{"compound": "non-crystalline niobium titanium silicon oxide (Nb0.55Ti0.24Si0.21O2.275)", "method": "ML-r²SCAN+rVV10", "remark": "a learned potential made the glass", "Young's modulus [GPa]": 73}
{"compound": "amorphous Sn24Bi76", "method": "ML-r²SCAN+rVV10", "remark": "a learned potential made the glass", "Young's modulus [GPa]": 30}
{"compound": "non-crystalline lutetium titanium tantalum oxide (Lu0.57Ti0.25Ta0.18O1.805)", "method": "ML-r²SCAN+rVV10", "remark": "a learned potential made the glass", "Young's modulus [GPa]": 118}
{"compound": "amorphous La62Sr38 oxide", "method": "ML-r²SCAN+rVV10", "remark": "a learned potential made the glass", "Young's modulus [GPa]": 62}
{"compound": "non-crystalline barium zirconium oxide (Ba0.52Zr0.48O1.48)", "method": "ML-r²SCAN+rVV10", "remark": "a learned potential made the glass", "Young's modulus [GPa]": 62}
{"compound": "non-crystalline Te-Si (9 at.% Si, balance Te)", "method": "ML-r²SCAN+rVV10", "remark": "a learned potential made the glass", "Young's modulus [GPa]": 18}
{"compound": "amorphous Si81Al12Zr7 oxynitride with 9% N", "method": "ML-r²SCAN+rVV10", "remark": "a learned potential made the glass", "Young's modulus [GPa]": 84}
{"compound": "non-crystalline Al25.4Si16.9O29.4N28.3", "method": "ML-r²SCAN+rVV10", "remark": "a learned potential made the glass", "Young's modulus [GPa]": 187}